Neural-network predictions (not first-principles results).

Task: estimate the ML-r2SCAN+U result for Rh and Co on each other's sites in Fe3Co2Rh3O12 in P-3m1 (charge: 0).
Answer: formation energy of a close antisite pair 0.23 eV

Q: What does ML-DFT-r2SCAN give for the Mo–Sn antisite pair in SrMo6Sn6 in Amm2 (charge: 0)?
A: The formation energy of a close antisite pair is 2.40 eV.